Within ML-r2SCAN meta-GGA, Ba4 Ni5 Zn3 in P-6m2, #187 is found to have a current spin polarization of 7 %.
Within ML-r2SCAN+rVV10 with HSE06 band edges, the boron subarsenide (0001)/6H silicon carbide (0001)A heterointerface, coincidence cell 2 is found to have a conduction band lineup (film measured from the substrate) of 0.54 eV.
Ir1 Zn1 Zr2 in P4/mmm, #123 was studied in ML-r2SCAN meta-GGA, where its absorptive part ε$_2$ of the complex permittivity for 633 nm light equals 23.3.
LiBaF3 in Cmcm was studied in ML-r2SCAN+U, where its Debye temp. (from avg. phonon frequency) equals 467 K.
SrLiGe3 in I4mm was studied in ML-r2SCAN meta-GGA, where its elastic modulus c$_{11}$ equals 76 GPa.
Ge3 Ta1 in P-4m2, #115 was studied in ML-r2SCAN meta-GGA, where its magnetization M equals 0.000 μB/atom.
Within ML-r2SCAN meta-GGA, Lu4Hf3O12 in C2 is found to have an integrated intensity of the strongest infrared absorption band of 2495 km/mol.
Al1 Ca1 I1 O6 in P-31c, #163 was studied in ML-r2SCAN meta-GGA, where its spin-orbit-corrected formation energy per atom equals -1.97 eV per atom.
Within ML-r2SCAN+rVV10 shifted to the HSE06 gap, Ba5 P5 U1 in C2/m, #12 is found to have a birefringence Δn at 589 nm of 0.43.
Within ML-r2SCAN+rVV10, Ag2 K2 S4 Zr1 in C2/m, #12 is found to have a density of states effective mass of holes of 1.49 m₀.
Within ML-HSE06 with spin–orbit coupling, Zn0.5625Cd0.4375Se/Zn0.4375Cd0.1875Mg0.375Se0.5625Te0.4375 on In0.125Al0.8125Ga0.0625As0.5Sb0.5(001) is found to have an estimated band gap E$_g$ of the second layer of 2.06 eV.
Ba3Al6Ag3AsSe16 in P4/mmm was studied in ML-r2SCAN+rVV10, where its energy of the next conduction band above the lowest one equals 0.14 eV.